Surrogate-model predictions

Formula	Space group	Case	Theory	Remark	Result
InGaZnO4	P2/m	Sc_Zn-O_i pair, an ordered alloy	ML-estimated HSE06	-	binding energy (positive if they attract) (Sc_Zn(+1) + O_i(+1) → Sc_Zn–O_i(+2)) -0.31 eV
α-Al2O3	-	Ca in place of one Al atom paired with an extra, interstitial O atom	ML-HSE06	-	fixed-charge binding energy (q = +2) 0.97 eV
TiO2	-	-1 state of Mn on Ti moving with a neighbouring V_Ti, anatase	ML-predicted HSE06	-	migration barrier 2.44 eV
3C-SiC	F-43m	one C atom in place of a host Si atom directly beside Sn at a site normally held by C	surrogate HSE06	shallow levels aren't counted	transition level for +2/+1 relative to the VBM 0.34 eV
wurtzite ZnO	-	Cl_O-Sb_Zn complex	ML-estimated HSE06	shallow levels aren't counted	position of the +2/+1 level above the VBM 2.38 eV
diamond cubic Si	Fd-3m	Sb_Si-Cu_i pair	ML-predicted HSE06	-	binding energy when E_F lies at mid-gap -0.4 eV
A-La2O3	-	single Ga atom replacing O directly beside substitutional Zr on the La site	estimated HSE06	shallow levels aren't counted	0/-1 ionization level above the VBM 4.08 eV
bixbyite Y2O3	-	complex of substitutional C on the Y site and Zn substituting for Y at nearest-neighbour separation	ML-predicted HSE06	-	binding energy for C_Y(-1) + Zn_Y(-1) → C_Y–Zn_Y(-2) 0.66 eV
monoclinic HfO2	-	Al_Hf-Be_i pair	surrogate HSE06	shallow levels aren't counted	transition level above valence band (+2/+1) 0.16 eV
sinoite (Si2N2O)	-	nearest-neighbor pair of Fe on the Si site and C replacing a Si atom	ML-estimated HSE06	shallow levels aren't counted	transition level below conduction band (-1/-2) 2.19 eV
α-quartz SiO2	P3221	C interstitial and Te substituting for O on neighbouring sites	estimated HSE06	shallow levels aren't counted	position of the 0/-1 level above the VBM 5.62 eV
YOF	R-3m	vanadium migration by the interstitial mechanism, rhombohedral, charge +1	ML-r2SCAN	-	migration barrier 1.62 eV
In2O3	Ia-3	Y in interstitial configuration, q = +3, bixbyite	estimated r2SCAN	-	kinetic barrier to long-range diffusion 1.7 eV
tetragonal SrTiO3	-	complex of a strontium atom occupying a titanium site and yttrium substituting for strontium	estimated HSE06	-	binding energy, neutral complex from neutral partners 2.27 eV
zinc-blende GaSb	F-43m	F on Sb's site next to Ga on Sb's site	ML-predicted HSE06	-	association energy for F_Sb(0) + Ga_Sb(-2) → F_Sb–Ga_Sb(-2) 0.35 eV
bulk 2H-MoS2	-	Al on Mo's site next to B on Mo's site	ML-HSE06	-	charge-neutral pair binding energy 0.71 eV